All values below are estimates from a machine-learned model of what the named method would give, not calculations or measurements. Some random noise has been added.

Entry for Si-terminated W₅Si₃ (110) (W5Si3 type) coated with Sb (0001), with 1.3e15 fluorine atoms per square centimetre at the boundary (remark: this method has passed no lab check, and failed one on pairs that react): ML-r2SCAN+rVV10 interfacial work of separation (both surfaces relaxed, impurity retained by the one that binds it more strongly) = 0.29 J m⁻².
Result for the W (110)/Pd₂Si (112̄1) (Fe2P type) boundary decorated with oxygen at 13.2 atoms per nm² (remark: not checked against measurements), ML-r2SCAN level, separation energy per unit area (after relaxation, impurity kept on the side that minimizes the energy): about 0.50 J m⁻².
Result for a layer of TiN (001) on a substrate of Ta₂C (011̄1) (anti-CdI2 type) with 0.12 ML of hydrogen sandwiched between them (remark: this method has passed no lab check, and failed one on pairs that react), ML-r2SCAN+rVV10 level, relaxed separation work (lower of the values for leaving the impurity on the film or on the substrate): about 2.4 J m⁻².
ML-r2SCAN puts the work of separation (relaxed, with the impurity staying on whichever surface gives the lower energy) for Ta (110) in contact with TiN (110) (rock salt type) across an interface containing 7.9e14 atoms/cm² of nitrogen (remark: not checked against measurements) at 2.56 J m⁻².
With ML-r2SCAN, the relaxed separation energy per unit area for the Au (001)-on-TaB (101) (CrB type) interface carrying 6.4e14 manganese atoms per square centimetre (remark: not checked against measurements) is 2.9 J m⁻².
Note that the ML-r2SCAN relaxed work of separation (impurity left on the energetically preferred surface) for Al (111) on TaN (112̄0) (ε-TaN structure) with phosphorus at 4.6 atoms per nm² where the two meet (remark: not checked against measurements) is 0.98 J m⁻².
Here the work of separation after relaxation for CuZn (110) on Ni₂Si (210) (Co2Si type) with 7.3 nitrogen atoms per square nanometre trapped beneath the film (remark: this method has passed no lab check, and failed one on pairs that react) is given by ML-r2SCAN+rVV10 as 2.4 J m⁻².
The interfacial work of separation (both surfaces relaxed, impurity retained by the one that binds it more strongly) for Cu (001) bonded to TaSi₂ (0001) (C40 type) with 10.2 carbon atoms per square nanometre in between (remark: not checked against measurements), according to ML-r2SCAN, is 2.00 J m⁻².
As for RuB₂ (110) (ruthenium diboride type) covered first with 1.4e15 sulfur atoms per square centimetre and then with Sb (0001) (remark: this method has passed no lab check, and failed one on pairs that react), the work of adhesion (energy per area to part the interface into relaxed surfaces, leaving the impurity where the energy is lower) with ML-r2SCAN+rVV10 comes out at 0.7 J m⁻².
For the Co (0001)/TaN (110) (rock salt structure) junction incorporating 5.5 atoms of zirconium per square nanometre (remark: this method has passed no lab check, and failed one on pairs that react), ML-r2SCAN+rVV10 gives the relaxed separation work as 3.56 J m⁻².
What does ML-r2SCAN+rVV10 give for the relaxed separation work of Al (111) on LiF (001) (rock salt type) with boron at 9.2 atoms per nm² trapped beneath the film (remark: this method failed a lab check: a work of adhesion's change between two substrates)? about 0.4 J m⁻².
With ML-r2SCAN+rVV10, the work of adhesion (energy per area to part the interface into relaxed surfaces, leaving the impurity where the energy is lower) for Ta-terminated Ta₂B (001) (CuAl2 type) covered first with carbon at 1/4 monolayer coverage and then with Re (0001) (remark: this method has passed no lab check, and failed one on pairs that react) is 5.32 J m⁻².
